Task: estimate the ML-r2SCAN+rVV10 result for a (10-14)-oriented hexagonal Ba6K7 surface (P6_3/mmc, hexagonal).
Answer: surface formation energy 0.23 J/m2